# Predictions of a model fitted to DFT for known or invented materials (not first-principles results)

Crystal & Space group & Method & Mean linear thermal expansion at 300 K [ppm/K] \\
\hline
tetragonal potassium palladium telluride KPdTe & P4/nmm, tetragonal & ML-DFT-r2SCAN & 25.6 \\